# Values estimated by a neural network for possibly hypothetical materials (not calculations)

We ran ML-DFT (r2SCAN) on Li$_{2}$Ti$_{3}$Pd$_{2}$GaIn$_{3}$ (space group No. 119) and found that its bulk modulus K is 108 GPa.